Surrogate-model predictions

Q: What does ML-HSE06 give for Al on the Hf sublattice next to the Br-on-O substitution in monoclinic HfO2 (P21/c)?
A: The binding energy for E_F pinned at the host's own trapped hole's level is 2 eV.

Q: What does estimated HSE06 give for a complex of interstitial N and Hf substituting for Si at nearest-neighbour separation in 3C-SiC?
A: The stabilization energy of the pair in Hf_Si(0) + N_i(+2) → Hf_Si–N_i(+2) is 0.65 eV.

Task: estimate the ML-HSE06 result for O occupying one N site and an extra Na atom between lattice sites side by side in 2H-AlN (remark: shallow levels aren't counted).
Answer: transition level for +2/0 relative to the VBM 4.11 eV

Task: estimate the surrogate HSE06 result for a single O vacancy next to P substituting for Al in θ-Al2O3 (C2/m).
Answer: binding energy (positive if they attract) (Fermi level at mid-gap) 0.89 eV

Q: What does ML-HSE06 give for a complex of a Cu atom at an interstitial site and a Cu_i interstitial in silicon (remark: shallow levels aren't counted)?
A: The CBM-referenced depth of ε(+2/+1) is 0.59 eV.

Task: estimate the ML-estimated HSE06 result for Zn on Ga's site next to interstitial Cu in alpha-GaN.
Answer: binding energy (positive if they attract) (Zn_Ga(-1) + Cu_i(+1) → Zn_Ga–Cu_i(0)) 0.93 eV